Q: What does ML-r2SCAN give for Zr6O11 (space group Pmm2)?
A: The mean electron effective mass is 1.90 electron masses.

Q: What does ML-r2SCAN give for CaY2CuAgTe4Se (space group C2/m)?
A: The mean electron effective mass is 0.51 electron masses.

Q: What does ML-r2SCAN+rVV10 give for NaAg2AsF6 (space group R-3)?
A: The mean electron effective mass is 1.05 electron masses.

Task: estimate the ML-r2SCAN, over all directions result for Mg3Zn2O5 (space group R-3m).
Answer: mean electron effective mass 0.33 electron masses

Q: What does ML-r2SCAN give for Pu2ZrNb3Ag3Pb3O18 (space group Cc)?
A: The mean electron effective mass is 20.0 electron masses.

Task: estimate the ML-r2SCAN+rVV10 result for Be2Ga2Se2Te3 (space group P-3m1).
Answer: mean electron effective mass 0.243 electron masses

Task: estimate the ML-r2SCAN+rVV10 result for Ba2CaBi2 (space group P-3m1).
Answer: mean electron effective mass 0.35 electron masses

Task: estimate the ML-r2SCAN+rVV10 result for KTlGa2Cl8 (space group R-3).
Answer: mean electron effective mass 0.83 electron masses

Task: estimate the ML-r2SCAN+rVV10 result for BeHBr (space group Cmc21).
Answer: mean electron effective mass 0.61 electron masses

Task: estimate the ML-r2SCAN+rVV10 result for K6Sn5I6F10 (space group C2/m).
Answer: mean electron effective mass 0.56 electron masses

Q: What does ML-r2SCAN+rVV10 give for RbNa2KCl4 (space group P2/m)?
A: The mean electron effective mass is 0.44 electron masses.

Q: What does ML-r2SCAN+rVV10 give for RbSnP2S7 (space group C2)?
A: The mean electron effective mass is 2.49 electron masses.

Task: estimate the ML-r2SCAN+rVV10 result for TiTl2HBr2Cl3 (space group I4/mmm).
Answer: mean electron effective mass 3.4 electron masses

Q: What does ML-r2SCAN+rVV10 give for Rb2TlSbCl6 (space group P21/c)?
A: The mean electron effective mass is 0.58 electron masses.

Q: What does ML-r2SCAN+rVV10 give for NaTlBi2Ti2O8 (space group P21)?
A: The mean electron effective mass is 1.10 electron masses.

Q: What does ML-r2SCAN+U give for V2O3F3 (space group Cm)?
A: The mean electron effective mass is 2.65 electron masses.

Q: What does ML-r2SCAN give for tetragonal chalcocite (copper(I) sulfide)?
A: The mean electron effective mass is 0.29 electron masses.

Q: What does ML-r2SCAN give for Na2RhH5 (space group Pnma)?
A: The mean electron effective mass is 0.78 electron masses.

Q: What does ML-HSE06 with spin-orbit coupling where it matters, over all directions give for Ac2Hf4S11 (space group C2/c)?
A: The mean electron effective mass is 1.05 electron masses.

Task: estimate the ML-r2SCAN result for InGaSiF6 (space group P3m1).
Answer: mean electron effective mass 0.95 electron masses

Task: estimate the ML-r2SCAN+U result for CaMn2(P2O7)2 (space group P-1).
Answer: mean electron effective mass 3.1 electron masses

Q: What does ML-r2SCAN give for LiCaFeN2 (space group P21/c)?
A: The mean electron effective mass is 4.3 electron masses.

Q: What does ML-r2SCAN+U+rVV10 give for ZrV2O5 (space group Cc)?
A: The mean electron effective mass is 10.5 electron masses.

Q: What does ML-r2SCAN give for Zr6Ga2CoAu2O19 (space group Pm)?
A: The mean electron effective mass is 2.70 electron masses.

Task: estimate the ML-r2SCAN+rVV10 result for As3Se2SF3 (space group P21/m).
Answer: mean electron effective mass 0.63 electron masses

Q: What does ML-r2SCAN give for ScIn2N3 (space group P63mc)?
A: The mean electron effective mass is 0.191 electron masses.

Task: estimate the ML-r2SCAN result for Li2Ag4Nb6O18·2H2O (space group P-1).
Answer: mean electron effective mass 2.49 electron masses

Q: What does ML-r2SCAN give for Y3AlCoS7 (space group P63)?
A: The mean electron effective mass is 7.9 electron masses.

Task: estimate the ML-r2SCAN+rVV10 result for C12H11Br2ZnN3 (space group P21).
Answer: mean electron effective mass 7.0 electron masses

Task: estimate the ML-HSE06 with spin-orbit coupling where it matters, over all directions result for Ta2SbSe6F (space group Pma2).
Answer: mean electron effective mass 0.67 electron masses

Q: What does ML-r2SCAN give for Mg3Ti2Al10Te3O28 (space group R3)?
A: The mean electron effective mass is 10.5 electron masses.

Q: What does ML-r2SCAN give for Sr2InF8 (space group P-1)?
A: The mean electron effective mass is 15.7 electron masses.